Estimated by a model fitted to DFT

With ML-estimated r2SCAN+rVV10, we obtain for Pd3Sn(111)/In6WO12(0001) (remark: this method failed a lab check: work of separation) a work of separation of 0.92 J/m².
With ML-estimated r2SCAN+rVV10, we obtain for Na(110)/CuAu(110) a work of separation of 1.57 J/m².
Calculations on tetragonal MoO2(101)/SiSe2(100) with ML-estimated r2SCAN+rVV10 (remark: this method failed a lab check: work of separation) yield a work of separation of 0.44 J/m².
With ML-estimated r2SCAN+rVV10, we obtain for Zn(0001) on Ti-ended CaTiO3(010) (orthorhombic perovskite structure) (remark: this method failed a lab check: a work of adhesion's change between two substrates) a work of separation of 0.7 J/m².
Calculations on ScNiSb(110)/NaMgF3(001) with ML-estimated r2SCAN+rVV10 yield a work of separation of 0.73 J/m².
With ML-estimated r2SCAN+rVV10, we obtain for NbP(101)/NaI(100) (remark: this method failed a lab check: work of separation) a work of separation of 0.48 J/m².
Calculations on Ga4GeO8(20-1)/BaI2(001) with ML-estimated r2SCAN+rVV10 yield a work of separation of 0.42 J/m².
With ML-estimated r2SCAN+rVV10, we obtain for Mg(10-10)/CoSn(0001) a work of separation of 2.43 J/m².
Calculations on V(110) on MgWO4(−111) (wolframite structure) with ML-estimated r2SCAN+rVV10 (remark: this method failed a lab check: a work of adhesion's change between two substrates) yield a work of separation of 2.88 J/m².
Calculations on P-62m SrAs(10-10) on Cmcm Ca3VN3(100) with ML-estimated r2SCAN+rVV10 yield a work of separation of 0.8 J/m².
Calculations on TiAl(001)/Te2SO7(010) with ML-estimated r2SCAN+rVV10 (remark: this method failed a lab check: work of separation) yield a work of separation of 1.3 J/m².
With ML-estimated r2SCAN+rVV10, we obtain for MoB(001)/IrGe4(10-11) a work of separation of 2.44 J/m².
With ML-estimated r2SCAN+rVV10, we obtain for Zr5Te6(11-20)/Ca(111) a work of separation of 1.48 J/m².
Calculations on HgF2(110)/perovskite CaSnO3(010) with ML-estimated r2SCAN+rVV10 yield a work of separation of 1.71 J/m².
With ML-estimated r2SCAN+rVV10, we obtain for Al(111) deposited on Mo2C(101) (remark: this method has passed no lab check, and failed one on pairs that react) a work of separation of 3.43 J/m².
With ML-estimated r2SCAN+rVV10, we obtain for Ni(001) on Mo-ended Mo3Si(110) (A15 structure) (remark: this method has passed no lab check, and failed one on pairs that react) a work of separation of 4.85 J/m².